compound & symmetry & system & method & remark & result \\
\hline
Ag$_2$ClNO$_3$ & Pnma & - & ML-HSE06 & - & estimated electronic band gap 3.35 eV \\
TaPtTe$_5$ bilayer & - & - & ML-r²SCAN+rVV10 & this method failed a lab check & separation energy per unit area 0.348 J m-2 \\
Au$_3$Sc$_6$Zn & P2$_1$/m & - & ML-r2SCAN & - & estimated electronic band gap 0.00 eV \\
LiPtSb & P6$_3$/mmc & neutral vacant Sb site, Sb-rich growth conditions & ML-r2SCAN & - & energy of formation 1.08 eV \\
ordered Ca$_3$BiAs$_{0.5}$P$_{0.5}$ & P2$_1$/c & C at the Bi position & ML-HSE06 & further charges may be stable & (0/1-) CTL above the VBM 0.76 eV \\
SrY2O4 & Cmcm & Zr on Y's site & ML-DD-RSH-CAM & further charges may be stable & (1+/0) CTL above the VBM 5.65 eV \\
NdO$_3$Y (0001) & P-3m1 & - & ML-r2SCAN & - & energy of hydrogen adsorption with the regularized-restored SCAN (r²SCAN) functional 1.39 eV \\
H$_{15}$Hf$_{13}$NiO$_4$ & P-1 & - & ML-HSE06 & - & estimated electronic band gap 0.00 eV \\
Gd$_2$MgO$_4$ & Fd-3m & - & ML-r2SCAN & - & high-frequency dielectric constant 3.72 \\
I$_2$Pu$_2$Se (0001) & P-62c & - & ML-r²SCAN+rVV10 & - & work function Φ 3.91 eV \\
K$_3$O$_6$RhY$_2$ & C2/m & - & ML-r2SCAN & - & m$_h$* 7.5 m_e \\
ZrTi2CN2 & P3m1 & (01-12) surface & an ML model of the study of adsorption in HSE06 (starting from r²SCAN+rVV10's structures) & - & ΔE_S* (HSE06) -1.28 eV \\
IrMgPdZr (100) & F-43m & - & ML-r2SCAN & - & E$_{surf}$ 1.82 J m-2 \\
monocalcium gallate (100) & P2$_1$2$_1$2$_1$ & - & ML-r2SCAN & - & ionization energy 5.57 eV \\
Au$_3$LaSi$_2$ & P6/mmm & - & ML-r2SCAN & - & G-modulus 32.2 GPa \\
Ba$_2$CaMg$_7$S$_7$Te$_3$ & P2/m & - & ML-r²SCAN+rVV10 & - & conduction-band effective mass 0.48 m_e \\